crystal & functional & remark & formation energy [eV/atom] \\
\hline
glassy Si-Sr-La-O (cation ratio Si:Sr:La = 58:34:8) & ML-r²SCAN & a learned potential made the glass & -3.2 \\
glassy Si15.1Ta12.5Ti5.3O57N10.1 & ML-r²SCAN & a learned potential made the glass & -2.6 \\
glassy Si23.2Al15.6Y1.2O36.6N23.4 & ML-r²SCAN & a learned potential made the glass & -2.2 \\
glassy S-Si-As (19 at.% Si and 9 at.% As, balance S) & ML-r2SCAN+D3 & a learned potential made the glass & -0.4 \\
amorphous Sc39Mg36Y25 oxide & ML-r²SCAN & a learned potential made the glass & -3.3 \\
glassy Te-Ga-Ge-Al (13 at.% Ga, 13 at.% Ge and 10 at.% Al, balance Te) & ML-r2SCAN+D3 & a learned potential made the glass & -0.1 \\
glassy Si-Al-La-O (cation ratio Si:Al:La = 78:12:10) & ML-r²SCAN & a learned potential made the glass & -3.0 \\
amorphous Si63Sc29Al8 oxynitride with 27% N & ML-r²SCAN & a learned potential made the glass & -2.6 \\
glassy Si-La-Ta-O (cation ratio Si:La:Ta = 49:29:22) & ML-r²SCAN & a learned potential made the glass & -3.2 \\
glassy Si22.9Al17.2O36.5N23.4 & ML-r²SCAN & a learned potential made the glass & -2.2 \\
glassy La-Si-O (cation ratio La:Si = 70:30) & ML-r²SCAN & a learned potential made the glass & -3.5 \\
amorphous Si97La3 oxide & ML-r²SCAN & a learned potential made the glass & -2.9 \\
glassy Ge33.9Ti1O55.3N9.8 & ML-r²SCAN & a learned potential made the glass & -1.9 \\
amorphous Si43Ga57 & ML-r2SCAN+D3 & a learned potential made the glass & -0.5 \\
amorphous Sb54Sr46 oxynitride with 18% N & ML-r²SCAN & a learned potential made the glass & -2.0 \\
amorphous Y35Mg30Sc24Si11 oxide & ML-r²SCAN & a learned potential made the glass & -3.4 \\
glassy Si21.8Ti8.2Sc5.7O55.2N9 & ML-r²SCAN & a learned potential made the glass & -2.8 \\
glassy Se-Ga-Ge-Si (22 at.% Ga, 22 at.% Ge and 17 at.% Si, balance Se) & ML-r2SCAN+D3 & a learned potential made the glass & -0.3 \\
amorphous Sb18Si7Te49S26 & ML-r2SCAN+D3 & a learned potential made the glass & -0.1 \\
glassy Te-Ge-Sb-As (31 at.% Ge, 11 at.% Sb and 9 at.% As, balance Te) & ML-r2SCAN+D3 & a learned potential made the glass & 0.1 \\
glassy Si30.4Ta4.5O50.7N14.3 & ML-r²SCAN & a learned potential made the glass & -2.4 \\
glassy La-Si-Al-Ti-O (cation ratio La:Si:Al:Ti = 51:22:16:11) & ML-r²SCAN & a learned potential made the glass & -3.4 \\
glassy Al16.4Si15.2Sc8.4O45N15 & ML-r²SCAN & a learned potential made the glass & -2.6 \\
glassy As-Se-S-Si (30 at.% Se, 20 at.% S and 8 at.% Si, balance As) & ML-r2SCAN+D3 & a learned potential made the glass & -0.1 \\